Estimates for ideal, clean interfaces

Crystal & Theory & Remark & Work of separation [J/m2] \\
\hline
hexagonal Hf$_5$Ge$_3$ (10-10)/α-CaF$_2$ (110) interface & surrogate r2SCAN+rVV10 & this method failed a lab check: work of separation & 1.33 \\
cubic TmAu (100)/rhombohedral NaHF$_2$ (01-12) interface & surrogate r2SCAN+rVV10 & this method failed a lab check: work of separation & 0.67 \\
B1 NdSb (100)/B2 YbIn (111) interface & surrogate r2SCAN+rVV10 & - & 1.29 \\
Pm-3m CoAl(110) on P213 PdGa(110) & surrogate r2SCAN+rVV10 & - & 3.23 \\
cubic Fe$_4$N (111)/1T-PtTe$_2$ (0001) interface & surrogate r2SCAN+rVV10 & - & 1.9 \\
Pm-3m TaIr3(100) on Pna21 ZnCl2(100) & surrogate r2SCAN+rVV10 & this method failed a lab check: work of separation & 1.54 \\
tetragonal ZrS (001)/orthorhombic Bi$_2$GeO$_5$ (100) interface & surrogate r2SCAN+rVV10 & this method failed a lab check: work of separation & 1.29 \\
cubic Nb$_3$Sn (110)/monoclinic Lu$_2$WO$_6$ (001) interface & surrogate r2SCAN+rVV10 & this method failed a lab check: work of separation & 3.22 \\
hexagonal MnAs (10-11)/trigonal CaCd$_2$As$_2$ (0001) interface & surrogate r2SCAN+rVV10 & this method failed a lab check: work of separation & 1.02 \\
orthorhombic ZrGeTe$_4$ (010)/α-BaCu$_2$Se$_2$ (100) interface & surrogate r2SCAN+rVV10 & - & 0.7 \\
orthorhombic SnS (100)/cubic BaSnO$_3$ (110) interface & surrogate r2SCAN+rVV10 & - & 0.89 \\
pyrochlore Bi$_2$Ir$_2$O$_7$ (111)/t-HfO$_2$ (101) interface & surrogate r2SCAN+rVV10 & this method failed a lab check: work of separation & 2.5 \\
hexagonal TiB$_2$ (0001)/rhombohedral TlSbTe$_2$ (11-20) interface & surrogate r2SCAN+rVV10 & this method failed a lab check: work of separation & 2.63 \\
Pd(111) on Si3N4(10−10) (α-silicon nitride structure) & surrogate r2SCAN+rVV10 & this method failed its lab check & 2.51 \\
cubic Rb$_2$S (110)/zircon-type HfSiO$_4$ (101) interface & surrogate r2SCAN+rVV10 & - & 1.18 \\
Cmcm CrB(010) on P63mc CdS(10-10) & surrogate r2SCAN+rVV10 & this method failed a lab check: work of separation & 1.68 \\
hexagonal Hf (10-10)/trigonal HfTe$_2$ (0001) interface & surrogate r2SCAN+rVV10 & - & 1.53 \\
rhombohedral CdCl$_2$ (0001)/cubic AlAs (111)B interface & surrogate r2SCAN+rVV10 & - & 0.43 \\
hexagonal YCu$_5$ (11-21)/β-Co (111) interface & surrogate r2SCAN+rVV10 & - & 3.33 \\
P42/mnm IrO2(110) on F-43m BP(100) & surrogate r2SCAN+rVV10 & this method failed a lab check: work of separation & 3.5 \\
YAlO$_3$ (100) covered by W (110) & surrogate r2SCAN+rVV10 & this method failed a lab check: a work of adhesion's change between two substrates & 1.85 \\
N-terminated Ta$_2$N (11−21) covered by Zn (0001) & surrogate r2SCAN+rVV10 & this method has passed no lab check, and failed one on pairs that react & 1.36 \\
cubic Co$_2$MnSi (110)/rhombohedral Bi (01-12) interface & surrogate r2SCAN+rVV10 & - & 1.75 \\
tetragonal Si$_3$Ge (112) [diamond structure (110)]/orthorhombic CaBr$_2$ (010) interface & surrogate r2SCAN+rVV10 & - & 0.57 \\